# Properties predicted by machine learning for possibly hypothetical materials (not simulated directly)

| Compound | Space group | Case | Theory | Remark | Energy of formation for net charge +2 with the electron chemical potential at the VBM [eV] |
|---|---|---|---|---|---|
| Ba1 F12 Sb2 | P1̄ | S replacing F, growth conditions giving the lowest defect formation energy | ML-r²SCAN+rVV10 with HSE06 band edges | further charges may be stable | -4.20 |
| Mg4TeO3 | P-43m | interstitial O, in the growth that favours it most | ML-r²SCAN+rVV10 with HSE06 band edges | further charges may be stable | 2.29 |
| Al1 Au1 O1 Se1 | I2₁2₁2₁ | Se monovacancy, growth conditions giving the lowest defect formation energy | ML-r²SCAN with HSE06 band edges | further charges may be stable | 1.59 |
| Rb1 Si1 Te3 | C2/m | Co replacing Te, growth conditions giving the lowest defect formation energy | ML-r²SCAN+rVV10 with HSE06 band edges | further charges may be stable | 2.23 |